Values estimated by a neural network for real and hypothetical materials (not calculations)

With ML-r2SCAN+rVV10, we obtain for amorphous Si63H23C7N7 at 2.295 g/cm³ (remark: a learned potential made the glass) a Young's modulus E of 107 GPa.